| Compound | Space group | System | Theory | Remark | Result |
|---|---|---|---|---|---|
| Mg10Ge3Sb3 | P-62m | - | ML-r²SCAN+rVV10 | - | shear modulus 24.4 GPa |
| calcium pyrovanadate | P21/c | oxygen vacancy defect (Va(O)) | ML-r²SCAN with HSE06 band edges | further charges may be stable | transition level above valence band (+1/0) 4.20 eV |
| junction between β-Al1.25In0.25Ga0.5O3 and β-(Al0.75Ga0.25)2O3 (substrate: β-AlGaO3(001)) | - | - | an ML model of a dielectric-dependent hybrid with spin–orbit coupling | this method failed a lab check | electron barrier from the first layer into the second 0.73 eV |
| Ba2La8Sc2BS3Te | Cmmm | - | ML-r²SCAN+rVV10 | - | bulk modulus 39.7 GPa |